# Machine-learning estimates for possibly hypothetical materials (not simulated directly)

GaP/Ga$_{0.6875}$In$_{0.3125}$As interface, strained to GaSb (001) by ML-HSE06 + SOC (remark: this method failed a lab check) => VBM of GaP relative to In$_{0.3125}$Ga$_{0.6875}$As -0.08 eV
InP$_{0.75}$As$_{0.25}$/Ge$_{0.3125}$Si$_{0.6875}$ interface, strained to Si$_{0.75}$Ge$_{0.25}$ (001) by ML-HSE06 + SOC (remark: this method failed a lab check) => VBM of InAs$_{0.25}$P$_{0.75}$ relative to Si$_{0.6875}$Ge$_{0.3125}$ 0.09 eV
AlSb/In$_{0.5}$Al$_{0.3125}$Ga$_{0.1875}$As interface, strained to In$_{0.875}$Al$_{0.125}$As (001) by ML-HSE06 + SOC (remark: this method failed a lab check) => VBM of AlSb relative to In$_{0.5}$Al$_{0.3125}$Ga$_{0.1875}$As 0.35 eV
Hg$_{0.25}$Mg$_{0.75}$S$_{0.6875}$Te$_{0.3125}$/Ga$_{0.5625}$Al$_{0.4375}$Sb interface, strained to InP (110) by ML-HSE06 + SOC (remark: this method failed a lab check) => VBM of Hg$_{0.25}$Mg$_{0.75}$S$_{0.6875}$Te$_{0.3125}$ relative to Al$_{0.4375}$Ga$_{0.5625}$Sb -1.61 eV
Al$_{0.75}$Ga$_{0.25}$As$_{0.3125}$P$_{0.5625}$Sb$_{0.125}$/Ge$_{0.71875}$Si$_{0.28125}$ interface, strained to Si$_{0.125}$Ge$_{0.875}$ (001) by ML-HSE06 + SOC (remark: this method failed a lab check) => VBM of Al$_{0.75}$Ga$_{0.25}$As$_{0.3125}$P$_{0.5625}$Sb$_{0.125}$ relative to Si$_{0.28125}$Ge$_{0.71875}$ -0.77 eV
InAs/In0.0625Al0.6875Ga0.25As0.1875Sb0.8125 on InAs(001) by ML-HSE06 + SOC (remark: this method failed a lab check) => VBM of InAs relative to In$_{0.0625}$Al$_{0.6875}$Ga$_{0.25}$As$_{0.1875}$Sb$_{0.8125}$ -0.25 eV
Ga$_{0.875}$In$_{0.125}$Sb/In$_{0.125}$Al$_{0.875}$As$_{0.125}$Sb$_{0.875}$ interface, strained to GaSb (001) by ML-HSE06 + SOC (remark: this method failed a lab check) => VBM of In$_{0.125}$Ga$_{0.875}$Sb relative to In$_{0.125}$Al$_{0.875}$As$_{0.125}$Sb$_{0.875}$ 0.47 eV
Mg$_{0.8125}$Cd$_{0.1875}$S/GaAs interface, strained to GaAs (001) by ML-HSE06 + SOC (remark: this method failed a lab check) => VBM of Cd$_{0.1875}$Mg$_{0.8125}$S relative to GaAs -2.23 eV
In0.5Ga0.5As/GaAs0.625Sb0.375 on Si(001) by ML-HSE06 + SOC (remark: this method failed a lab check) => VBM of In$_{0.5}$Ga$_{0.5}$As relative to GaAs$_{0.625}$Sb$_{0.375}$ -0.38 eV
In0.75Al0.25P/Al0.75Ga0.25Sb on In0.25Al0.75As(001) by ML-HSE06 + SOC (remark: this method failed a lab check) => VBM of In$_{0.75}$Al$_{0.25}$P relative to Al$_{0.75}$Ga$_{0.25}$Sb -1.27 eV
In$_{0.375}$Al$_{0.125}$Ga$_{0.5}$As$_{0.8125}$P$_{0.1875}$/In$_{0.625}$Ga$_{0.375}$As$_{0.1875}$P$_{0.8125}$ interface, strained to Ge (110) by ML-HSE06 + SOC (remark: this method failed a lab check) => VBM of In$_{0.375}$Al$_{0.125}$Ga$_{0.5}$As$_{0.8125}$P$_{0.1875}$ relative to In$_{0.625}$Ga$_{0.375}$As$_{0.1875}$P$_{0.8125}$ 0.25 eV
CdS/MgTe$_{0.375}$Se$_{0.625}$ interface, strained to GaSb (110) by ML-HSE06 + SOC (remark: this method failed a lab check) => VBM of CdS relative to MgSe$_{0.625}$Te$_{0.375}$ -0.31 eV
Sb/GaAs0.8125P0.1875 on Ge(110) by ML-HSE06 + SOC (remark: this method failed a lab check) => VBM of Sb relative to GaAs$_{0.8125}$P$_{0.1875}$ 1.23 eV
Ga$_{0.0625}$In$_{0.9375}$As/InSb interface, strained to GaSb (001) by ML-HSE06 + SOC (remark: this method failed a lab check) => VBM of In$_{0.9375}$Ga$_{0.0625}$As relative to InSb -0.87 eV
ZnSe/Cd$_{0.6875}$Mg$_{0.3125}$S$_{0.1875}$Te$_{0.8125}$ interface, strained to CdTe (001) by ML-HSE06 + SOC (remark: this method failed a lab check) => VBM of ZnSe relative to Cd$_{0.6875}$Mg$_{0.3125}$S$_{0.1875}$Te$_{0.8125}$ 0.06 eV
In0.0625Ga0.9375Sb/In0.125Al0.875As0.4375Sb0.5625 on In0.125Al0.875Sb(001) by ML-HSE06 + SOC (remark: this method failed a lab check) => VBM of In$_{0.0625}$Ga$_{0.9375}$Sb relative to In$_{0.125}$Al$_{0.875}$As$_{0.4375}$Sb$_{0.5625}$ 0.51 eV
GaAs/Ge$_{0.03125}$Si$_{0.96875}$ interface, strained to Si$_{0.25}$Ge$_{0.75}$ (001) by ML-HSE06 + SOC (remark: this method failed a lab check) => VBM of GaAs relative to Si$_{0.96875}$Ge$_{0.03125}$ 0.14 eV
Al$_{0.1875}$Ga$_{0.8125}$As$_{0.25}$P$_{0.75}$/GaP$_{0.6875}$As$_{0.3125}$ interface, strained to GaAs (001) by ML-HSE06 + SOC (remark: this method failed a lab check) => VBM of Al$_{0.1875}$Ga$_{0.8125}$As$_{0.25}$P$_{0.75}$ relative to GaAs$_{0.3125}$P$_{0.6875}$ -0.13 eV
Al$_{0.0625}$In$_{0.9375}$As/Al$_{0.1875}$In$_{0.8125}$As interface, strained to InP (110) by ML-HSE06 + SOC (remark: this method failed a lab check) => VBM of In$_{0.9375}$Al$_{0.0625}$As relative to In$_{0.8125}$Al$_{0.1875}$As 0.11 eV
Ge/In0.125Al0.0625Ga0.8125As0.1875P0.8125 on Ge(110) by ML-HSE06 + SOC (remark: this method failed a lab check) => VBM of Ge relative to In$_{0.125}$Al$_{0.0625}$Ga$_{0.8125}$As$_{0.1875}$P$_{0.8125}$ 0.90 eV
ZnS0.0625Te0.9375/Cd0.125Mg0.875Se on InP(001) by ML-HSE06 + SOC (remark: this method failed a lab check) => VBM of ZnS$_{0.0625}$Te$_{0.9375}$ relative to Cd$_{0.125}$Mg$_{0.875}$Se 1.72 eV
Ga$_{0.8125}$In$_{0.1875}$Sb/In$_{0.6875}$Al$_{0.3125}$As$_{0.75}$Sb$_{0.25}$ interface, strained to GaSb (001) by ML-HSE06 + SOC (remark: this method failed a lab check) => VBM of In$_{0.1875}$Ga$_{0.8125}$Sb relative to In$_{0.6875}$Al$_{0.3125}$As$_{0.75}$Sb$_{0.25}$ 0.56 eV
Ga$_{0.9375}$Al$_{0.0625}$Sb/AlSb interface, strained to In$_{0.375}$Al$_{0.625}$Sb (001) by ML-HSE06 + SOC (remark: this method failed a lab check) => VBM of Al$_{0.0625}$Ga$_{0.9375}$Sb relative to AlSb 0.47 eV
InSb$_{0.125}$As$_{0.875}$/MgS interface, strained to GaSb (001) by ML-HSE06 + SOC (remark: this method failed a lab check) => VBM of InAs$_{0.875}$Sb$_{0.125}$ relative to MgS 2.12 eV
Hg0.625Zn0.375S/In0.375Al0.625As0.5625Sb0.4375 on InP(110) by ML-HSE06 + SOC (remark: this method failed a lab check) => VBM of Hg$_{0.625}$Zn$_{0.375}$S relative to In$_{0.375}$Al$_{0.625}$As$_{0.5625}$Sb$_{0.4375}$ -1.03 eV
In$_{0.5}$Al$_{0.125}$Ga$_{0.375}$Sb/In$_{0.4375}$Al$_{0.5625}$As$_{0.3125}$Sb$_{0.6875}$ interface, strained to In$_{0.4375}$Al$_{0.5625}$Sb (001) by ML-HSE06 + SOC (remark: this method failed a lab check) => VBM of In$_{0.5}$Al$_{0.125}$Ga$_{0.375}$Sb relative to In$_{0.4375}$Al$_{0.5625}$As$_{0.3125}$Sb$_{0.6875}$ 0.23 eV
InP$_{0.625}$As$_{0.375}$/GaSb$_{0.4375}$As$_{0.5625}$ interface, strained to InP (110) by ML-HSE06 + SOC (remark: this method failed a lab check) => VBM of InAs$_{0.375}$P$_{0.625}$ relative to GaAs$_{0.5625}$Sb$_{0.4375}$ -0.53 eV
In0.6875Al0.1875Ga0.125As/Hg0.375Zn0.625Se on InP(110) by ML-HSE06 + SOC (remark: this method failed a lab check) => VBM of In$_{0.6875}$Al$_{0.1875}$Ga$_{0.125}$As relative to Hg$_{0.375}$Zn$_{0.625}$Se 0.55 eV
GaSb$_{0.8125}$As$_{0.1875}$/AlSb interface, strained to AlAs$_{0.55}$Sb$_{0.45}$ (001) by ML-HSE06 + SOC (remark: this method failed a lab check) => VBM of GaAs$_{0.1875}$Sb$_{0.8125}$ relative to AlSb 0.29 eV
Zn$_{0.3125}$Cd$_{0.25}$Mg$_{0.4375}$S/Cd$_{0.375}$Zn$_{0.625}$S interface, strained to In$_{0.875}$Ga$_{0.125}$P (110) by ML-HSE06 + SOC (remark: this method failed a lab check) => VBM of Zn$_{0.3125}$Cd$_{0.25}$Mg$_{0.4375}$S relative to Zn$_{0.625}$Cd$_{0.375}$S -0.39 eV
Ga$_{0.5}$In$_{0.5}$P/Ga$_{0.125}$Al$_{0.875}$As interface, strained to Al$_{0.5}$Ga$_{0.5}$Sb (001) by ML-HSE06 + SOC (remark: this method failed a lab check) => VBM of In$_{0.5}$Ga$_{0.5}$P relative to Al$_{0.875}$Ga$_{0.125}$As 0.06 eV
Hg$_{0.1875}$Cd$_{0.8125}$Se$_{0.875}$Te$_{0.125}$/In$_{0.375}$Al$_{0.625}$As$_{0.4375}$Sb$_{0.5625}$ interface, strained to GaSb (110) by ML-HSE06 + SOC (remark: this method failed a lab check) => VBM of Hg$_{0.1875}$Cd$_{0.8125}$Se$_{0.875}$Te$_{0.125}$ relative to In$_{0.375}$Al$_{0.625}$As$_{0.4375}$Sb$_{0.5625}$ -0.69 eV